Machine-learning estimates, not calculations

With ML-predicted HSE06, we obtain for one Re atom in place of a host Ga atom next to one Ti atom in place of a host Ga atom in wurtzite GaN a binding energy of the +3 complex of -0.81 eV.

With ML-HSE06, we obtain for the I_O-N_i pair in monoclinic HfO2 a binding energy (attraction positive) for I_O(+1) + N_i(+3) → I_O–N_i(+4) of -0.03 eV.

With estimated HSE06, we obtain for the C_Al-Sn_Al complex in corundum (Al2O3) (remark: shallow levels aren't counted) a transition level above valence band (-2/-3) of 6.14 eV.

Calculations on a V_Zr vacancy beside Be substituting for Zr in monoclinic ZrO2 with ML-HSE06 (remark: shallow levels aren't counted) yield a E(0/-1) − E_VBM of 1.6 eV.